Rough figures, taken from calculations and perturbed at random

Task: estimate the approximate DFT-HSE06 result for a vanadium dopant on a Si site adjacent to a vacant Si site in 4H-SiC (P6_3mc, No. 186) (remark: vanadium_Si–v_Si can rearrange into a lower defect).
Answer: transition level ε(2-/3-) measured from the VBM 2.54 eV

Task: estimate the approximate DFT-HSE06 result for the Na_Cd–P_Te pair in zinc blende CdTe (F-43m, No. 216) (remark: the host may rearrange around Na_Cd–P_Te(+2); the host may rearrange around Na_Cd–P_Te(0); a lower state of Na_Cd–P_Te(0) may be missing).
Answer: transition level ε(2+/0) measured from the VBM 0 eV

Q: What does approximate DFT-HSE06 give for the C_Si–C_Si pair in Si-I?
A: The pairing energy (neutral pair from neutral constituents, energy released on pairing) is -1.78 eV.

Q: What does approximate DFT-HSE06 give for the N_i–N_i pair in alpha-GaN?
A: The pairing energy (p-type limit, EF = Ev, energy released on pairing) is 0.81 eV.

Q: What does approximate DFT-HSE06 give for the Nb_Ti–Va_O pair in rutile TiO2 (remark: sensitive to the host's soft mode)?
A: The pairing energy (Nb_Ti× + Va_O× → (Nb_Ti-Va_O)×, energy released on pairing) is -0.46 eV.

Task: estimate the approximate DFT-HSE06 result for the Hf_In–Sn_In pair in c-In2O3.
Answer: pairing energy (Hf_In• + Sn_In• → (Hf_In-Sn_In)••, energy released on pairing) -0.86 eV

Q: What does approximate DFT-HSE06 give for As on Si's site next to a vacancy of Si in zinc-blende SiGe (F-43m) (an ordered alloy) (remark: As_Si–v_Si(-2) can rearrange into a lower defect)?
A: The pairing energy (As_Si• + Va_Si′′′ → (As_Si-Va_Si)′′, energy released on pairing) is 1.24 eV.

Task: estimate the approximate DFT-HSE06 result for the Al_Si–Hf_Si pair in alpha-quartz SiO2 (P3_221, No. 154).
Answer: pairing energy (EF = Ev + Eg/2, energy released on pairing) 0.21 eV